- PaHfTc2 (Fm-3m): ML-r²SCAN+rVV10 estimated energy gap 0.00 eV